{"compound": "Ga7BN8", "space_group": "Cm", "system": "Sn-for-Ga substitution (SnGa), in the growth that favours it most", "method": "ML-r2SCAN with HSE06 band edges", "remark": "further charges may be stable", "formation energy for E_F in the middle of the band gap [eV]": 1.0}
{"compound": "Na3La6Al3P10", "space_group": "P2/c", "system": "S on P's site, in the growth that favours it most", "method": "ML-r2SCAN with HSE06 band edges", "remark": "further charges may be stable", "formation energy for E_F in the middle of the band gap [eV]": -0.1}
{"compound": "Ba4Ga2O7", "space_group": "P2_1/c", "system": "N-for-O substitution (NO), in the growth that favours it most", "method": "ML-r2SCAN with HSE06 band edges", "remark": "further charges may be stable", "formation energy for E_F in the middle of the band gap [eV]": 1.5}
{"compound": "Cu2CdSnSeS3", "space_group": "Cm", "system": "F interstitial defect (F_i)", "method": "an ML model of the study of a defect (r2SCAN, against HSE06's band edges)", "remark": "further charges may be stable", "E_f(defect) at E_F = (E_V + E_C)/2 for the most favorable chemical potentials [eV]": 1.3}